Estimates, from a fitted model

compound | ML-estimated a-axis length [Å]
Cu2MnSnSb4 (I-42m) = 6.60
Au0.88Fe0.12 (Fm-3m) = 7.38
GdSi3Ir (I4mm) = 4.171
Ba3Ta2Zn0.77Cd0.23O9 (P-3m1) = 5.790
PHg (P4/mmm) = 4.202
Cs4ZnS3 (P4/ncc) = 8.47
LaTiNi3 (I4mm) = 4.750
Li6AsBrO5 (F-43m) = 8.31